# A fitted model's guesses for materials that may not exist (not simulated directly)

ML-r²SCAN gives Ba₄Nb₂O₉ [P2₁/c] a cohesion energy of 6.23 eV atom⁻¹.